Estimated by a model fitted to DFT

## tetragonal AlGaAs2(112) [zincblende (110)]/orthorhombic SrSnO3(001) junction
estimated r2SCAN+rVV10 results
work of separation: 1.74 J/m²

## P-3m1 ZrTe2(0001) on I4/mcm Zr2Ni(211)
estimated r2SCAN+rVV10 results
work of separation: 1.94 J/m²

## cubic NaCl(100)/hexagonal BaAgP(10-10) junction
estimated r2SCAN+rVV10 results
work of separation: 0.3 J/m²

## Fm-3m Pd(110) on Cmcm TiSi2(010)
estimated r2SCAN+rVV10 results
work of separation: 4.36 J/m²

## hexagonal Pt2Ge(10-11)/hexagonal Ti(0001) junction
estimated r2SCAN+rVV10 results
work of separation: 4.78 J/m²

## TiSi2(021) (Cmcm)/tetragonal CsAuCl3(001) junction
estimated r2SCAN+rVV10 results
remark: this method failed a lab check: work of separation
work of separation: 0.31 J/m²

## hexagonal Ti2GaC(0001)/tetragonal BaSe3(100) junction
estimated r2SCAN+rVV10 results
remark: this method failed a lab check: work of separation
work of separation: 4.05 J/m²

## cubic ZrB12(110)/orthorhombic Ru2Si(100) junction
estimated r2SCAN+rVV10 results
work of separation: 4.9 J/m²

## Pm-3m YMg(100) on Pnma SrRuO3(010)
estimated r2SCAN+rVV10 results
work of separation: 5.99 J/m²

## P63/mmc InSe(0001) on I4/mcm KN3(100)
estimated r2SCAN+rVV10 results
work of separation: 0.22 J/m²

## P63mc InN(0001)A on P-3m1 Ge2Sb2Te5(0001)
estimated r2SCAN+rVV10 results
work of separation: 0.98 J/m²

## P63/mcm Hf5Si3(10-10) on Pna21 BiInO3(110)
estimated r2SCAN+rVV10 results
remark: this method failed a lab check: work of separation
work of separation: 3.05 J/m²